{"compound": "YCu4Si2", "space_group": "P42/mnm", "method": "ML-DFT (r2SCAN)", "N(E_F) [per eV per atom]": 0.344}
{"compound": "orthorhombic LaTiNb₆FePt₈", "space_group": "Pmmn", "method": "ML-DFT (r2SCAN)", "N(E_F) [per eV per atom]": 0.611}